{"formula": "tetragonal MgTaMoO6", "sg": "P42nm, No. 102", "xc": "ML-r²SCAN+U", "G-modulus [GPa]": 101}
{"formula": "amorphous 60.8SiO2-36.1MgO-3.1Ta2O5 (mol%)", "xc": "ML-r2SCAN", "remark": "a learned potential made the glass", "formation energy per atom [eV/atom]": -2.91}
{"formula": "tetragonal K5La4Ge4O16F", "sg": "I-4, No. 82", "xc": "ML-r2SCAN", "high-frequency dielectric constant": 3.27}
{"formula": "monoclinic zinc diphosphide (ZnP2)", "sg": "P21/c, No. 14", "case": "N substituting for P", "xc": "ML-r²SCAN with HSE06 band edges", "remark": "further charges may be stable", "E(-/0) - E_VBM [eV]": 1.37}
{"formula": "tetragonal Sr2Zn", "sg": "I4/mmm, No. 139", "xc": "ML-r²SCAN+rVV10", "intraband plasma frequency [eV]": 4.01}
{"formula": "CaBi2 on 4H-SiC(000-1)", "xc": "ML-r2SCAN", "interface energy per unit area [J/m2]": 1.39}
{"formula": "Zn4O3S", "sg": "Pmn21", "case": "(230) surface, from the bulk band edges", "xc": "ML-HSE06", "valence band maximum below the vacuum level [eV]": 6.92}
{"formula": "I-42d CuAlSe2(101) on P42/mnm ZnF2(100)", "xc": "ML-r²SCAN+rVV10 with HSE06 band edges", "VBO (CuAlSe2 − ZnF2) [eV]": 4.67}
{"formula": "largely disordered Y on amorphous Al2O3", "xc": "ML-r2SCAN", "remark": "a learned potential made the glass", "ideal work of separation with unrelaxed surfaces [J/m2]": 4.57}
{"formula": "tetragonal CrPt8", "sg": "I4/mmm, No. 139", "case": "(3 0 1) slab", "xc": "ML-r2SCAN", "surface energy [J/m2]": 1.78}
{"formula": "single-layer PtSe2 on a RuAl(110) electrode", "xc": "ML-r²SCAN+rVV10 with HSE06 band edges", "remark": "this method failed a lab check", "ΦBn [eV]": 1.11}
{"formula": "MgPuN2", "sg": "C2/m", "xc": "ML-r2SCAN", "G-modulus [GPa]": 74}